Estimates for ideal, clean interfaces

ML-predicted r2SCAN+rVV10 gives Hf3Al3C5(0001) (P63/mmc) grown on Ba2Nb5O9(001) (P4/mmm) a work of interfacial separation of 2.22 J m⁻². ML-predicted r2SCAN+rVV10 predicts that Pd13Te3(100) (Fd-3m) grown on CrO2(100) (P42/mnm) has a work of interfacial separation of 1.58 J m⁻². ML-predicted r2SCAN+rVV10 predicts that SrNb4O6(001) (P4/mmm) grown on CoF2(100) (P42/mnm) (remark: this method failed a lab check: work of separation) has a work of interfacial separation of 1.38 J m⁻². ML-predicted r2SCAN+rVV10 predicts that Pd3Sn(110) (Pm-3m) grown on InGaAs2(001) (P-4m2) [zincblende (100)] (remark: this method failed a lab check: work of separation) has a work of interfacial separation of 1.99 J m⁻². ML-predicted r2SCAN+rVV10 predicts that Fd-3m YNi2(100) on I4/mmm ZrAl3(001) has a work of interfacial separation of 3.36 J m⁻². ML-predicted r2SCAN+rVV10 gives I4/mcm Mo5Si3(101) on P6/mmm ZrB2(0001) a work of interfacial separation of 4.65 J m⁻². ML-predicted r2SCAN+rVV10 predicts that Fm-3m Rb2S(110) on F-43m SiGe(110) has a work of interfacial separation of 0.88 J m⁻². ML-predicted r2SCAN+rVV10 gives Pm-3m LaZn(100) on Pm-3m TiIr3(110) a work of interfacial separation of 4.45 J m⁻². ML-predicted r2SCAN+rVV10 predicts that P6/mmm LaCu2(0001) on Fm-3m MnS(100) (remark: this method failed a lab check: work of separation) has a work of interfacial separation of 1.44 J m⁻². ML-predicted r2SCAN+rVV10 gives Sb2Te3(0001) (R-3m) grown on SiC(110) (F-43m) a work of interfacial separation of 0.7 J m⁻². ML-predicted r2SCAN+rVV10 predicts that Rh(100) (Fm-3m) grown on MnAl(001) (P4/mmm) has a work of interfacial separation of 6.04 J m⁻². ML-predicted r2SCAN+rVV10 predicts that GeO2(100) (P42/mnm) grown on BaHfN2(001) (P4/nmm) has a work of interfacial separation of 0.89 J m⁻². ML-predicted r2SCAN+rVV10 predicts that the Sr(001)/GaN(10−10) interface (remark: this method failed its lab check) has a work of separation (WoS) of 1.58 J m⁻². ML-predicted r2SCAN+rVV10 predicts that Ni2Ge(101) (Pnma) grown on Co(0001) (P63/mmc) has a work of interfacial separation of 3.63 J m⁻². ML-predicted r2SCAN+rVV10 gives LaCd(111) (Pm-3m) grown on ScSi(001) (Cmcm) a work of interfacial separation of 1.88 J m⁻². ML-predicted r2SCAN+rVV10 gives the CuZn(110)/C54-type TiSi2(111) interface (remark: this method has passed no lab check, and failed one on pairs that react) a work of separation (WoS) of 2.32 J m⁻². ML-predicted r2SCAN+rVV10 predicts that V2C(010) (Pbcn) grown on SrPd5(11-21) (P6/mmm) has a work of interfacial separation of 3.84 J m⁻². ML-predicted r2SCAN+rVV10 predicts that Pnma Ru2Si(100) on R-3m RbLaSe2(11-20) (remark: this method failed a lab check: work of separation) has a work of interfacial separation of 1.63 J m⁻². ML-predicted r2SCAN+rVV10 gives Nb2AlC(0001) (P63/mmc) grown on NbN(100) (Fm-3m) a work of interfacial separation of 3.47 J m⁻². ML-predicted r2SCAN+rVV10 gives MnSb(10-10) (P63/mmc) grown on Ag(111) (Fm-3m) a work of interfacial separation of 1.38 J m⁻². ML-predicted r2SCAN+rVV10 gives P4/mmm CuAu(101) on P63mc Ru7B3(0001) a work of interfacial separation of 3.48 J m⁻². ML-predicted r2SCAN+rVV10 gives Pt6Si5(001) (P21/m) grown on MgB7(001) (Imma) (remark: this method failed a lab check: work of separation) a work of interfacial separation of 3.39 J m⁻². ML-predicted r2SCAN+rVV10 gives Ru(0001) on LaInO3(001) (orthorhombic perovskite structure) (remark: this method failed a lab check: a work of adhesion's change between two substrates) a work of separation (WoS) of 2.05 J m⁻². ML-predicted r2SCAN+rVV10 predicts that F-43m NiMnSb(100) on P-62m TaN(10-10) has a work of interfacial separation of 3.4 J m⁻².